Predictions of a model fitted to DFT

When a (0 1 0)-oriented Ag2CaO4 surface (Pmna) (from the bulk band edges) is calculated with ML-r²SCAN, the electron affinity is 6.22 eV.

When the (112) surface of SrLu2BeS5 (I4/mcm) (from the bulk band edges) is calculated with ML-HSE06, the electron affinity is 3.33 eV.

When a (1 1 1)-oriented TaAg3Se2S2 surface (Cmm2) (from the bulk band edges) is calculated with ML-r²SCAN+rVV10, the electron affinity is 3.46 eV.

We ran ML-HSE06 on a (1 0 3)-oriented Al2LiAgS4 surface (I-42m) (from the bulk band edges) and found that its electron affinity is 3.15 eV.

When a (1 0 0)-oriented Pt2TiY6SO18 surface (P4/nbm) (from the bulk band edges) is calculated with ML-HSE06, the electron affinity is 2.93 eV.

We ran ML-r²SCAN on a (2 1 1)-oriented L-Mg2NF surface (from the bulk band edges) and found that its electron affinity is 1.30 eV.

When a (0 0 1)-oriented SbO5S surface (P-1) (from the bulk band edges) is calculated with ML-HSE06, the electron affinity is 4.99 eV.

When a (1 0 1)-oriented C14H17NO surface (P-1) (from the bulk band edges) is calculated with ML-HSE06, the electron affinity is 1.69 eV.